Estimates for ideal, clean interfaces

Within estimated r2SCAN+rVV10, Fm-3m Rh(110) on Fd-3m Bi2Sn2O7(110) (remark: this method failed a lab check: work of separation) is found to have a work of separation of 1.6 J/m².
a MoP (10-10) [P-6m2]/CdSnP2 (110) [I-42d] stack was studied in estimated r2SCAN+rVV10 (remark: this method failed a lab check: work of separation), where its work of separation equals 1.2 J/m².
a Ho2O2Se (01-11) [P-3m1]/CaGa2As2 (10-14) [R-3m] stack was studied in estimated r2SCAN+rVV10, where its work of separation equals 0.7 J/m².
Within estimated r2SCAN+rVV10, Cu (001)/CdF2 (111) (remark: this method failed a lab check: a work of adhesion's change between two substrates) is found to have a work of separation of 0.9 J/m².
Within estimated r2SCAN+rVV10, P42/nmc HfO2(001) on Pa-3 PtP2(100) is found to have a work of separation of 1.2 J/m².
Within estimated r2SCAN+rVV10, P4/mmm BaNb4O6(100) on Fm-3m PbS(100) (remark: this method failed a lab check: work of separation) is found to have a work of separation of 1.7 J/m².
a V5Si3 (100) [I4/mcm]/Mg2SiO4 (100) [Pnma] stack was studied in estimated r2SCAN+rVV10 (remark: this method failed a lab check: work of separation), where its work of separation equals 1.4 J/m².
Within estimated r2SCAN+rVV10, K (110)/tetragonal zirconia-structured ZrO2 (101) (remark: this method failed a lab check: a work of adhesion's change between two substrates) is found to have a work of separation of 0.6 J/m².
Within estimated r2SCAN+rVV10, a Cu3Ge (100) [Pmmn]/YAlO3 (110) [Pnma] stack (remark: this method failed a lab check: work of separation) is found to have a work of separation of 0.9 J/m².
Within estimated r2SCAN+rVV10, an Au (100) [Fm-3m]/ZnF2 (100) [P4_2/mnm] stack (remark: this method failed a lab check: work of separation) is found to have a work of separation of 0.4 J/m².
a Pm (0001) [P6_3/mmc]/ZrTe3 (001) [P2_1/m] stack was studied in estimated r2SCAN+rVV10, where its work of separation equals 2.1 J/m².
a SiC (111)A [F-43m]/AlN (0001)A [P6_3mc] stack was studied in estimated r2SCAN+rVV10, where its work of separation equals 4.8 J/m².
Within estimated r2SCAN+rVV10, Hf(0001) on AlF3(11−20) (rhombohedral trifluoride structure) (remark: this method failed a lab check: a work of adhesion's change between two substrates) is found to have a work of separation of 1.1 J/m².
a TiTe2 (0001) [P-3m1]/Li2ZrF6 (10-10) [P-31m] stack was studied in estimated r2SCAN+rVV10 (remark: this method failed a lab check: work of separation), where its work of separation equals 0.2 J/m².
Within estimated r2SCAN+rVV10, Cmcm HfGe2(010) on Pnma TiSi(001) is found to have a work of separation of 2.8 J/m².
Within estimated r2SCAN+rVV10, an Au (111) [Fm-3m]/FeNi3 (111) [Pm-3m] stack is found to have a work of separation of 3.1 J/m².
Within estimated r2SCAN+rVV10, I4/m Nb4N5(100) on Fm-3m Ir(111) is found to have a work of separation of 3.2 J/m².
a Pb (100) [Fm-3m]/TiAl (110) [P4/mmm] stack was studied in estimated r2SCAN+rVV10, where its work of separation equals 1.6 J/m².
a FeCo (110) [Pm-3m]/SiGe (110) [F-43m] stack was studied in estimated r2SCAN+rVV10 (remark: this method failed a lab check: work of separation), where its work of separation equals 3.1 J/m².
a TaNi2 (001) [I4/mmm]/AuSn4 (110) [Ccce] stack was studied in estimated r2SCAN+rVV10, where its work of separation equals 3 J/m².
Within estimated r2SCAN+rVV10, Au (111)/N-ended Ti3AlN (111) (remark: this method has passed no lab check, and failed one on pairs that react) is found to have a work of separation of 2.2 J/m².
an Al4CO4 (010) [Cmc2_1]/Te (10-10) [P3_121] stack was studied in estimated r2SCAN+rVV10, where its work of separation equals 0.4 J/m².
Within estimated r2SCAN+rVV10, a Na (110) [Im-3m]/GaAs (110) [F-43m] stack (remark: this method failed a lab check: work of separation) is found to have a work of separation of 1.1 J/m².
Within estimated r2SCAN+rVV10, a MoP (10-10) [P-6m2]/AuZn (111) [Pm-3m] stack is found to have a work of separation of 1.8 J/m².
Pm-3m HoRh(110) on Pnma SrZnO2(001) was studied in estimated r2SCAN+rVV10 (remark: this method failed a lab check: work of separation), where its work of separation equals 2.2 J/m².
Im-3m Na(100) on R-3c Ga2O3(0001) was studied in estimated r2SCAN+rVV10 (remark: this method failed a lab check: work of separation), where its work of separation equals 1.6 J/m².
Within estimated r2SCAN+rVV10, a Co2AlSi2 (0001) [P-3m1]/LaSn3 (100) [Pm-3m] stack is found to have a work of separation of 2.1 J/m².
Within estimated r2SCAN+rVV10, a Mg2Ge (111) [Fm-3m]/Bi2Te3 (0001) [R-3m] stack is found to have a work of separation of 0.7 J/m².
a NaCl (110) [Fm-3m]/Bi2In4S9 (001) [P2_1/m] stack was studied in estimated r2SCAN+rVV10, where its work of separation equals 0.6 J/m².
Within estimated r2SCAN+rVV10, a Ta4N5 (001) [I4/m]/Lu2Ti2O7 (100) [Fd-3m] stack (remark: this method failed a lab check: work of separation) is found to have a work of separation of 1.9 J/m².
a TaSb2 (001) [C2/m]/CoSi (110) [P2_13] stack was studied in estimated r2SCAN+rVV10, where its work of separation equals 3 J/m².
a Th (111) [Fm-3m]/Cd (0001) [P6_3/mmc] stack was studied in estimated r2SCAN+rVV10, where its work of separation equals 1.8 J/m².